Surrogate-model predictions

[ML-r2SCAN+rVV10] Fm-3m Ir2P(110) on P4/mmm FePt(001): work of interfacial separation = 4.82 J m⁻²
[ML-r2SCAN+rVV10] tetragonal PbTiO3 (100) with a Sn (101) overlayer (remark: this method failed a lab check: work of separation): work of interfacial separation = 0.58 J m⁻²
[ML-r2SCAN+rVV10] Im-3m Mo(110) on F-43m YPtSb(100) (remark: this method failed a lab check: work of separation): work of interfacial separation = 2.74 J m⁻²
[ML-r2SCAN+rVV10] Pm-3n Mo3Si(100) on Fm-3m Rb2SnCl6(110) (remark: this method failed a lab check: work of separation): work of interfacial separation = 1.17 J m⁻²
[ML-r2SCAN+rVV10] MgPSe3 (0001) with a Hf (0001) overlayer (remark: this method failed a lab check: work of separation): work of interfacial separation = 3.39 J m⁻²
[ML-r2SCAN+rVV10] Ga (001) with a Fe (111) overlayer: work of interfacial separation = 3.35 J m⁻²
[ML-r2SCAN+rVV10] BaZrO3 (110) with a ZrTe (10-11) overlayer (remark: this method failed a lab check: work of separation): work of interfacial separation = 1.62 J m⁻²
[ML-r2SCAN+rVV10] V3Si (110) with a LuS (100) overlayer: work of interfacial separation = 2.29 J m⁻²
[ML-r2SCAN+rVV10] RbSmO2 (10-14) with an Ir2Si (010) overlayer (remark: this method failed a lab check: work of separation): work of interfacial separation = 1.3 J m⁻²
[ML-r2SCAN+rVV10] Au2O3 (010) with a Na2O (111) overlayer: work of interfacial separation = 1.75 J m⁻²
[ML-r2SCAN+rVV10] GaP (100) with a CaWO4 (001) overlayer: work of interfacial separation = 0.79 J m⁻²
[ML-r2SCAN+rVV10] CoSi (110) with a BaAg2 (121) overlayer: work of interfacial separation = 1.98 J m⁻²
[ML-r2SCAN+rVV10] HfMo2 (100) with a Ti3AlC2 (0001) overlayer: work of interfacial separation = 4.18 J m⁻²
[ML-r2SCAN+rVV10] MnIr (101) with a CoSn (20-21) overlayer: work of interfacial separation = 3.32 J m⁻²
[ML-r2SCAN+rVV10] C2/m TaAs2(20-1) on Fm-3m SrCl2(110) (remark: this method failed a lab check: work of separation): work of interfacial separation = 0.46 J m⁻²
[ML-r2SCAN+rVV10] NaNO3 (0001) with a LiCoO2 (0001) overlayer: work of interfacial separation = 0.53 J m⁻²
[ML-r2SCAN+rVV10] Rb2TeCl6 (111) with a ScB2 (0001) overlayer (remark: this method failed a lab check: work of separation): work of interfacial separation = 2.72 J m⁻²
[ML-r2SCAN+rVV10] Fm-3m K2Se(111) on P4/nmm BiOCl(001): work of interfacial separation = 0.22 J m⁻²
[ML-r2SCAN+rVV10] Ru2Si (010) with a TaB (010) overlayer: work of interfacial separation = 5.55 J m⁻²
[ML-r2SCAN+rVV10] ZrSi (001) with an YGa2 (0001) overlayer: work of interfacial separation = 2.38 J m⁻²
[ML-r2SCAN+rVV10] ZnGa2O4 (111) with a Na (111) overlayer (remark: this method failed a lab check: work of separation): work of interfacial separation = 2.45 J m⁻²
[ML-r2SCAN+rVV10] Ni (100) with a FeNi3 (111) overlayer: work of interfacial separation = 4.28 J m⁻²
[ML-r2SCAN+rVV10] Fe4N (100) with a Pd7Se2 (001) overlayer: work of interfacial separation = 3.69 J m⁻²
[ML-r2SCAN+rVV10] AlSb (100) with a WP2 (010) overlayer (remark: this method failed a lab check: work of separation): work of interfacial separation = 1.3 J m⁻²